Crystal & Symmetry & Case & Theory & Remark & Result \\
\hline
a-Zr$_{14.8}$P$_{11.3}$Hf$_{5.3}$O$_{68.6}$ & - & - & ML-r²SCAN+rVV10 & a learned potential made the glass & dens. 4.78 g/cm3 \\
HfZrRe2 & Fm-3m & - & ML-DFT (r2SCAN) & - & unscreened plasma frequency 7.48 eV \\
Ca$_{2}$SbPdF$_{10}$ & P2$_{1}$ & - & ML-r²SCAN and HSE06 & - & total (electronic + ionic) dielectric constant 7.4 \\
Sr$_{3}$Nb$_{2}$O$_{8}$ & R$\bar{3}$m & - & ML-DFT (r2SCAN) & without LO-TO splitting & ω$_{max}$(Γ) 865 cm-1 \\
low-pressure magnesium boronitride & - & C at the N position & ML-r²SCAN with HSE06 band edges & further charges may be stable & (-1/0) CTL above the VBM 1.09 eV \\
Y$_{3}$Ir deposited on a-ZrO$_{2}$ & - & - & ML-DFT (r2SCAN) & a learned potential made the glass; this method failed a lab check & WF_eff 3.56 eV \\
Sc$_{4}$ZnInCu$_{3}$NiAu$_{2}$ & P4/nmm & - & ML-DFT (r2SCAN) & - & unscreened plasma frequency 4.07 eV \\
CsTlAt$_{2}$Br$_{12}$ & Imm2 & - & ML-r²SCAN+rVV10 & - & predicted VBM–CBM gap 1.74 eV \\
BaCaGeO$_{4}$ & P2$_{1}$/m & - & ML-DFT (r2SCAN) & - & E$_{form}$ -2.70 eV atom⁻¹ \\
Zr$_{2}$N$_{2}$Po & P6$_{3}$/mmc & - & ML-DFT (r2SCAN) & - & bulk elastic modulus 141 GPa \\
ScFe$_{2}$Si$_{2}$ & I4/mmm & (116)-oriented surface & ML-DFT (r2SCAN) & - & adsorption energy of H$_{2}$O calculated with the r²SCAN functional -0.84 eV \\
a-Nb$_{16.9}$La$_{11.7}$Ca$_{5.9}$O$_{65.6}$ & - & - & ML-r²SCAN with HSE06's shift & a learned potential made the glass; this method failed a lab check & predicted optical band gap (Tauc) 4.65 eV \\
Na2MgHfZrN4 & Amm2 & neutral N vacancy, N-rich & ML-DFT (r2SCAN) & - & energy of formation 3.56 eV \\
MgCrSnS$_{4}$ & P1 & - & ML-r²SCAN+rVV10 & without LO-TO splitting & ω$_{max}$(Γ) 359 cm-1 \\
film of I4$_{1}$md NbAs (101) on P2$_{1}$/c As$_{2}$S$_{3}$ (010) & - & - & ML-r²SCAN+rVV10 with HSE06 band edges & this method failed a lab check & E$_{c}$ − E$_{F}$ at the interface 1.44 eV \\
NaCoTaO$_{4}$ & P4/nbm & - & ML-r²SCAN+U & - & bulk elastic modulus 106 GPa \\
Y$_{2}$Fe$_{3}$Al$_{9}$ & C2/c & - & ML-DFT (r2SCAN) & - & unscreened plasma frequency 2.14 eV \\
Ca$_{3}$Al$_{2}$O$_{6}$ (C3A) & I$\bar{4}$ & - & ML-hybrid DFT (HSE06) & - & E$_{form}$ -3.06 eV atom⁻¹ \\
VMnSi$_{2}$ & Cmcm & (150)-oriented surface & ML-DFT (r2SCAN) & - & vacuum work function 4.40 eV \\
LiY$_{3}$Ga$_{4}$Si$_{4}$ & P4/mmm & (101)-oriented surface & ML-DFT (r2SCAN) & - & vacuum work function 3.83 eV \\
amorphous Ge12Se64Si24 & - & - & an ML model of a learned potential & - & dens. 3.25 g/cm3 \\
F$\bar{4}$3m ZnS (110) with a P6$_{3}$mc BeO (11$\bar{2}$0) overlayer & - & - & ML-r²SCAN+rVV10 with HSE06 band edges & - & E$_{v}$(BeO) - E$_{v}$(ZnS) -2.36 eV \\
NaCa$_{3}$VN$_{4}$ & P$\bar{1}$ & - & ML-DFT (r2SCAN) & - & E$_{form}$ -1.15 eV atom⁻¹ \\
Fm$\bar{3}$m CdF$_{2}$ (111) covered by P6$_{3}$/mmc MnAs (10$\bar{1}$1) & - & - & ML-r²SCAN+rVV10 & this method failed a lab check & work of separation (WoS) 1.05 J/m² \\